ML estimates for materials that may not exist:

Zn2Se12Al5 in C2/m; ML-r2SCAN meta-GGA; vF,rms 2.4 ×10⁵ m/s
Na(110) on an Al2SiO5(001) (andalusite type) substrate; ML-r²SCAN+rVV10 (remark: this method failed a lab check); metal–substrate work of adhesion Wa (not exceeding 2σ_metal) 0.5 J m⁻²